Properties predicted by machine learning for real and hypothetical materials (not first-principles results):

With ML-r²SCAN with HSE06 band edges, we obtain for the interface between V<sub>3</sub>Sn and β-Ga<sub>2</sub>O<sub>3</sub>(001) (remark: this method failed a lab check) an n-type Schottky barrier height of 0.16 eV.